Predictions of a model fitted to DFT for known or invented materials (not simulated directly)

[ML-r²SCAN] orthorhombic Ba2PtGe3 (#69): unscreened plasma frequency = 2.60 eV
[ML-HSEsol] rhombohedral ZnInAsS (#146): electronic dielectric constant = 7.76
[ML-r²SCAN] FeTc2C2 (P-6m2): bulk elastic modulus = 313 GPa
[ML-r2SCAN+rVV10] amorphous Ga96W4 oxide (remark: a learned potential made the glass): formation energy per atom (E_form) = -2.02 eV atom⁻¹